Machine-learning estimates, not calculations

compound & symmetry & system & functional & remark & result \\
\hline
diamond cubic Si & Fd-3m & interstitial K next to interstitial vanadium (V, which isn't a vacancy) & surrogate HSE06 & shallow levels aren't counted & transition level below conduction band (+2/+1) 0.54 eV \\
wurtzite GaN & - & Ti_Ga substitutional defect with substitutional Ag on the Ga site as its nearest neighbour & estimated HSE06 & - & binding energy in the neutral charge state 2.69 eV \\
zircon-type ZrSiO4 & - & first-neighbour pair formed by Lu on the Si sublattice and one Cd atom in place of a host Si atom & ML-estimated HSE06 & shallow levels aren't counted & ε(0/-1) measured down from the conduction band edge 5.35 eV \\
2H-WS2 & P63/mmc & B on W's site next to a vacancy of S & ML-predicted HSE06 & - & reaction energy gain for B_W(0) + v_S(0) → B_W–v_S(0) 1.24 eV \\
α-quartz SiO2 & - & C on O's site next to Re on Si's site & ML-estimated HSE06 & shallow levels aren't counted & energy of the 0/-1 transition above the valence band top 5.37 eV \\
Hf0.5Zr0.5O2 in hafnia's polar orthorhombic form, with Hf and Zr in alternate (001) planes & - & Zn on Hf's site next to a vacancy of O & ML-HSE06 & - & fixed-charge binding energy for Zn_Hf(0) + v_O(+2) → Zn_Hf–v_O(+2) 1.38 eV \\
monoclinic ZrO2 & - & substitutional In on the Zr site and F at an interstitial site on neighbouring sites & surrogate HSE06 & - & binding energy, neutral complex from neutral partners 1.46 eV \\
wurtzite AlN & - & substitutional B on the Al sublattice paired with Fe substituting for Al & ML-estimated HSE06 & - & binding energy (positive if they attract) (B_Al(0) + Fe_Al(-1) → B_Al–Fe_Al(-1)) 0.24 eV \\
3C-SiC & - & first-neighbour pair formed by the Na_Si substitutional defect and the B_Si substitutional defect & ML-estimated HSE06 & - & binding energy, neutral complex from neutral partners 1.45 eV \\
monoclinic hafnium dioxide & - & pair made of a hafnium-site vacancy and vanadium at an interstitial site & estimated HSE06 & shallow levels aren't counted & (3-/4-) defect level above the top of the valence band 5.45 eV \\
rutile SnO2 & - & La at a Sn site beside an Al atom occupying a Sn site & ML-predicted HSE06 & shallow levels aren't counted & distance of the 0/-1 level below the conduction band 1.7 eV \\
bixbyite Y2O3 & - & C on Y's site next to Te on O's site & ML-HSE06 & - & binding energy of the neutral pair 2.52 eV \\
diamond & - & Sb on C's site next to a vacancy of C & ML-HSE06 & shallow levels aren't counted & E_C − ε(0/-1) 3.04 eV \\
alpha-Al2O3 & R-3c & nearest-neighbour configuration of a single Cl interstitial and a single Be interstitial & surrogate HSE06 & shallow levels aren't counted & ε(+2/+1) above the valence band maximum 3.18 eV \\
cubic InP & F-43m & vacancy of P next to interstitial O & ML-HSE06 & - & neutral complex dissociation energy 1.2 eV \\
germanium & - & Ga_Ge + V_Ge complex in charge state +1 & surrogate HSE06 & - & migration enthalpy 1.22 eV \\